# Values estimated by a neural network for real and hypothetical materials (not first-principles results)

[ML-DFT (r2SCAN)] Ni₄Zn₅ [I4/mmm]: ε″ (interband, 1.25 eV) = 24.7
[ML-DFT (r2SCAN)] Mn9Co8Al18Ge [C2/m]: ε″ (interband, 1.25 eV) = 25.1